# Predictions of a model fitted to DFT for possibly hypothetical materials (not calculations)

ML-DFT (r2SCAN) predicts that K$_2$In$_2$B$_2$P$_4$O$_{16}$(OH)$_2$ in P$\bar{1}$ has a RI of 1.60.
ML-hybrid DFT (HSE06) gives ordered BaZr$_{0.5}$Ti$_{0.5}$N$_2$ in P4mm a RI of 2.6.